pretty sure the ML-estimated total thermal conductivity of LiY0.61Lu0.39F4 is 4.7 W/(m K)